Neural-network predictions for real and hypothetical materials (not calculations).

Al₂La₄Ca₃SeO₁₅ [Cmm2]; ML-r2SCAN+U; electron effective mass for density of states calculations: 0.81 m0
LaPrCrN4 [P21/m]; ML-DFT (r2SCAN); electron effective mass for density of states calculations: 2.23 m0
FeSnSe₂O₈ [P2₁/m]; ML-r2SCAN+U; electron effective mass for density of states calculations: 0.51 m0
Cu₂Y₂GeO₇ [P4̄2₁m]; ML-DFT (r2SCAN); electron effective mass for density of states calculations: 9.5 m0
CdBaGeS₄ [Ama2]; ML-r2SCAN+rVV10; electron effective mass for density of states calculations: 0.60 m0
yttrium tantalate [I4₁/a]; ML-DFT (r2SCAN); electron effective mass for density of states calculations: 7.1 m0
KCsSe [Pnma]; ML-r2SCAN+rVV10; electron effective mass for density of states calculations: 0.29 m0
SrCeP2 [R-3m]; ML-r2SCAN+rVV10; electron effective mass for density of states calculations: 30 m0
SnSrGe₂O₇ [C2]; ML-DFT (r2SCAN); electron effective mass for density of states calculations: 0.34 m0
Sn₁₁H₁₀Cu₂At₂N₂S [P1̄]; ML-r2SCAN+rVV10; electron effective mass for density of states calculations: 1.12 m0
NaLiF₄ [I4/mcm]; ML-DFT (r2SCAN); electron effective mass for density of states calculations: 8.0 m0
C₁₆H₆F₁₀P₂ [P1̄]; ML-r2SCAN+rVV10; electron effective mass for density of states calculations: 4.8 m0
NiSrF₄ [P1̄]; ML-r2SCAN+U; electron effective mass for density of states calculations: 17.0 m0
Ca3AlBi3 [Cmce]; ML-r2SCAN+rVV10; electron effective mass for density of states calculations: 0.60 m0
Ba₂PbGeO₆ [Pccm]; ML-r2SCAN+U; electron effective mass for density of states calculations: 0.227 m0
ZrTlBr₅ [C2/c]; ML-r2SCAN+rVV10; electron effective mass for density of states calculations: 3.4 m0
BeNa₂H₂F₈ [C2/m]; ML-r2SCAN+U; electron effective mass for density of states calculations: 9.3 m0
B₈H₁₂P₆O₃ [P1̄]; ML-r2SCAN+rVV10; electron effective mass for density of states calculations: 3.8 m0
Tc₂Re₄O₂₁ [P3̄1m]; ML-r2SCAN+rVV10; electron effective mass for density of states calculations: 5.8 m0
Sr8Y3Al3Pd2Se15 [P21/c]; ML-r2SCAN+rVV10; electron effective mass for density of states calculations: 3.4 m0
Bi₂TlNaRb₂ [Ibam]; ML-r2SCAN+rVV10; electron effective mass for density of states calculations: 0.62 m0
silver pyrosilicate [P2₁]; ML-DFT (r2SCAN); electron effective mass for density of states calculations: 0.60 m0
In₂SrAsP [P3̄m1]; ML-r2SCAN+rVV10; electron effective mass for density of states calculations: 0.086 m0
Mn₂Ba₃O₃S₄ [P6₃]; ML-DFT (r2SCAN); electron effective mass for density of states calculations: 7.6 m0